# Output of a DFT surrogate for materials that may not exist (not first-principles results)

With an ML model of a dielectric-dependent hybrid with spin–orbit coupling, we obtain for the interface of Y0.5La0.5InO3 with NaTaO3, (001) orientation, at the in-plane lattice constant of NaTa0.5Nb0.5O3 (remark: this method failed a lab check) a conduction band discontinuity ΔE_c (positive if higher in the second layer) of -1.07 eV. Calculations on Ho2C2Se (space group C2/c, #15) with ML-GGA-PBEsol yield a resistivity ρ at 300 K of 56 micro-ohm cm. With ML-r2SCAN+rVV10 with HSE06 band edges, we obtain for Ru (0001) on a β-gallia-type Ga2O3 (100) substrate a Φ_Bn of 0.56 eV. Calculations on the (111) surface of MnTc3Ni2N3 (space group P4/mmm) with ML-r²SCAN yield a vacuum work function of 4.74 eV. With ML-r²SCAN, we obtain for Sn9ZnLa2 (space group P4/mmm, #123) an estimated E_g of 0.00 eV. Calculations on P-421c Pd4Se(100) on F-43m BP(111)A, fit 3 with ML-r2SCAN+rVV10 with HSE06 band edges (remark: this method failed a lab check) yield a Φ_Bn of 1.22 eV. With ML-r²SCAN, we obtain for amorphous Se65Al24Ti7La4 oxide (remark: a learned potential made the glass) an energy of formation of -2.04 eV per atom. Calculations on LiSnBi (space group P63mc) with ML-r²SCAN yield a bulk modulus B_0 of 30.7 GPa. Calculations on HfAg2Cl6 (space group R-3, #148) with ML-HSE06+D3 yield a formation energy per atom of -1.46 eV per atom. With ML-r2SCAN+rVV10 with HSE06 band edges, we obtain for InPO4 (011) (Cmcm) on CsS (101) (Immm), coincidence cell 2 a valence band discontinuity ΔE_v (positive if higher in the film) of -2.93 eV. With ML-r2SCAN+rVV10 with HSE06 band edges, we obtain for RbTmS2 (0001) (R-3m) on MgO (100) (Fm-3m) (remark: 4f levels left out) a valence band discontinuity ΔE_v (positive if higher in the film) of 4.18 eV. With ML-r2SCAN+rVV10, we obtain for HgMg3TeSe3 (space group Cm, #8) an estimated E_g of 1.64 eV. With ML-r2SCAN+U, we obtain for Eu6Sn2Ge2IrPtO18 (space group I4/mmm, #139) a formation energy per atom of -2.45 eV per atom. With ML-r²SCAN, we obtain for the (2-1-11) surface of CaSi2B12 (space group P3, #143) (from the bulk band edges) an IP of 5.29 eV. Calculations on LiCeAs2O7 (space group Pnma) with ML-r2SCAN+U yield a m_e* of 1.34 m_e. With an ML model of the study of a defect (r2SCAN+rVV10, against HSE06's band edges), we obtain for interstitial Zn in In2Te5 (space group Cc) (remark: further charges may be stable) a mid-gap defect formation energy in the most favourable chemical-potential limit of 1.41 eV. With ML-r2SCAN on a learned potential's paths, we obtain for migration of the F interstitial in AlLa3O4F4 (space group C2/m, #12) (ion charge: -1, path: the easiest) a migration energy of 0.58 eV. Calculations on a CaCN2 (01-12) (R-3m)/InGaAs2 (100) (P-4m2) [zincblende (110)] junction with ML-r2SCAN+rVV10 (remark: this method failed a lab check) yield a separation work of 0.57 J/m2. Calculations on the (20-1) surface of TlPaOBr4 (space group C2/m) (from the bulk band edges) with ML-r²SCAN yield an IP of 7.12 eV. Calculations on the (110) surface of PbNiSi (space group F-43m, #216) with ML-r²SCAN yield a vacuum work function of 4.13 eV. With ML-r2SCAN+rVV10, we obtain for Cd (0001) on a CoSi2 (111) substrate (remark: this method failed a lab check) an ideal work of separation (W_sep) of 1.61 J/m2. Calculations on La2Sn5 on a BAs (001) substrate with ML-r2SCAN with HSE06 band edges (remark: this method failed a lab check) yield a Φ_Bn of 1.24 eV. Calculations on C4H6Cl2N2OV (space group P-1, #2) with ML-r2SCAN+rVV10 yield a formation energy per atom of -0.53 eV per atom. Calculations on the (001) surface of Li8F8 (space group I41/a, #88) with an ML model of the study of adsorption in HSE06+D4 (starting from r2SCAN's structures) yield an E_ads(H) from HSE06+D4 of 1.88 eV. With ML-r²SCAN, we obtain for Zr2AsO2 (space group P63/mmc, #194) an estimated E_g of 0.00 eV. Calculations on ScCeO2Se (space group P4mm, #99) with ML-r²SCAN yield a m_e* of 2.70 m_e. Calculations on a Nb (111) (Im-3m)/Cr (111) (Im-3m) junction with ML-r2SCAN+rVV10 (remark: this method failed a lab check) yield a separation work of 4.92 J/m2. With ML-r²SCAN, we obtain for amorphous SiO2/HfO2 with an oxide layer of 75% Th and 25% Lu (remark: a learned potential made the glass; this method failed a lab check; the HfO2 is largely crystalline) a ΔV_th of -0.329 V. With ML-r2SCAN+D3, we obtain for a-Ge26S5Se31Te38 (remark: a learned potential made the glass) an energy of formation of -0.05 eV per atom. With ML-PBEsol with spin–orbit coupling, we obtain for Sr2Sb3 (space group Immm, #71) a resistivity ρ at 300 K of 51 micro-ohm cm. With ML-r2SCAN+rVV10, we obtain for Ag2Ca5N2 (space group C2/m, #12) a bulk modulus B_0 of 44.4 GPa. With ML-r2SCAN+U, we obtain for Cu23SrO24 (space group P-1, #2) a hole mass of 3.7 m_e.